Rough figures, taken from calculations and perturbed at random.

Within approximate DFT-HSE06, the E_bind for neutral pair from neutral constituents (isolated defects minus complex) for the vacancy–Li complex (Vac(Mg)–Li(Mg)) in magnesium oxide (MgO) comes to about 0.79 eV.
Modelling C on O's site next to Hf on Si's site in alpha-quartz SiO2 (P3221) with approximate DFT-HSE06, one finds that the E_bind for neutral pair from neutral constituents (isolated defects minus complex) is about 0.1 eV.
Density functional theory with approximate DFT-HSE06 puts the E_bind for neutral pair from neutral constituents (isolated defects minus complex) for Te on Sb's site next to Zn on Ga's site in zinc-blende GaSb (F-43m) at 0.93 eV.
The short answer is that the approximate DFT-HSE06 E_bind for neutral pair from neutral constituents (isolated defects minus complex) for the Zn–As complex (Zn(Ga)–As(N)) in gallium nitride (GaN) (remark: As_N–Zn_Ga can rearrange into a lower defect) is 1.25 eV.
The approximate DFT-HSE06 value of the E_bind for neutral pair from neutral constituents (isolated defects minus complex) for the Se–Se complex (Se(P)–Se(P)) in indium phosphide (InP) is -0.45 eV.
Q: What is the approximate DFT-HSE06 E_bind for neutral pair from neutral constituents (isolated defects minus complex) for the H–F complex (H(i)–F(O)) in quartz-type GeO2? A: about 2.1 eV.
Method: approximate DFT-HSE06; property: E_bind for neutral pair from neutral constituents (isolated defects minus complex); structure: Al on Zn's site next to Li on Zn's site in wurtzite ZnO (P63mc) (remark: a level of Li_Zn(0) may be missing; Li_Zn probably holds its hole too weakly here); value: 2.93 eV.
With the approximate DFT-HSE06 functional, the E_bind for neutral pair from neutral constituents (isolated defects minus complex) for the Sn–B complex (Sn(Ge)–B(Si)) in zinc blende SiGe (F-43m, an ordered alloy) (remark: B_Si–Sn_Ge(-1) can rearrange into a lower defect; B_Si(-1) can rearrange into a lower defect; Sn_Ge(0) can rearrange into a lower defect) works out to about 0.66 eV.
Approximate DFT-HSE06 puts the E_bind for neutral pair from neutral constituents (isolated defects minus complex) for F on O's site next to interstitial H in beta-Ga2O3 (C2/m) at 0.18 eV.
